Machine-learned estimates follow: all values approximate what the named method would give, and none is a calculation or measurement. Some random noise has been added.

The surrogate r2SCAN number for the interfacial segregation energy of Zn at an interstitial site at the interface of Si(001) with an overlayer of amorphous In0.8Nb0.2O1.7 (remark: an idealized interface; a learned potential made the glass) is about -2.00 eV.
If surrogate r2SCAN+rVV10 is used for Mg(0001) bonded to rock salt-type ZrC(001) with S at 11.5 atoms per nm² in between (remark: this method has passed no lab check, and failed one on pairs that react), the resulting relaxed work of separation (impurity left on the energetically preferred surface) is 0.52 J/m².
The predicted relaxed interfacial work of separation for the AgMg(110)/ScB2(10-11) (aluminium diboride structure) junction incorporating 2.4e14 atoms/cm² of Cl (remark: not checked against measurements), using surrogate r2SCAN, is about 0.91 J/m².
Q: What is the surrogate r2SCAN+rVV10 relaxed adhesion energy (work per area to split the interface, minimized over which surface keeps the impurity) for Cu(001)/4H-type SiC(11-20) with F at a coverage of 1/2 ML between film and substrate (remark: this method failed its lab check)? A: about 1.55 J/m2.
In surrogate HSE06, the stepwise interstitial binding energy associated with an extra Cl atom between lattice sites bound to the dopant-decorated vacancy BiV in silicon (remark: all defects neutral) is 3.2 eV.
With surrogate HSE06, the trap binding energy (last interstitial only, all species neutral, positive if trapped) for Si containing a single Al interstitial attached to a vacancy with two Se on neighbouring lattice sites is 4.0 eV.
The defect-pair binding energy for an extra Nb atom between lattice sites with an extra Al atom between lattice sites as its nearest neighbour in α-quartz SiO2 (remark: all defects neutral), according to surrogate HSE06, is 0.78 eV.
The interface segregation energy (referenced to the dopant inside the semiconductor, negative if the best interface site attracts it) for Sn on the Si sublattice at the interface that Si(111) forms with Lu (remark: an idealized interface), according to surrogate r2SCAN, is -0.8 eV.
The entry for Ru(0001) in contact with SiO2(101) (α-cristobalite structure) across an interface containing Al at 0.42 monolayer coverage (remark: this method failed a lab check: a work of adhesion's change between two substrates) records the surrogate r2SCAN+rVV10 relaxed work of adhesion as about 0.6 J/m².
Q: What is the surrogate HSE06 defect-defect binding energy for the Ag interstitial immediately neighbouring a single Mo atom replacing Ti in TiO2 (P42/mnm) (remark: all defects neutral)? A: 1.9 eV.
For the interstitial trapping energy (energy before capture minus energy after, neutral charge states throughout) for Co at an interstitial site trapped by a vacancy decorated with two Be on adjacent substitutional sites in Ge (Fd-3m), the surrogate HSE06 value is about 2.6 eV.
For a complex of Sr at a site normally held by Y and the In-on-Y substitution at nearest-neighbour separation in Y2O3, we find the surrogate HSE06 neutral binding energy (referenced to the two isolated neutral defects, positive if pairing is favoured) to be 0.7 eV.
Turning to As on a host lattice site at the buried interface of NiSi (MnP type)-covered Ge(110) (remark: an idealized interface), the surrogate r2SCAN solute segregation energy (energy with the dopant at its preferred interface site less that with it in the semiconductor) amounts to about -0.9 eV.
